compound, symmetry, functional, long-wavelength refractive-index anisotropy
P26H20Sb2O2S4, "P-1, no. 2", ML-r2SCAN+rVV10 shifted to the HSE06 gap, 0.201
Cr12Sc2Cd3Se24, "I-4m2, no. 119", ML-r2SCAN shifted to the HSE06 gap, 0.0157
NbCsO2F2, "Pc, no. 7", ML-r2SCAN shifted to the HSE06 gap, 0.167
Cu4SiO8, "C2/m, no. 12", ML-r2SCAN+U shifted to the HSE06 gap, 0.82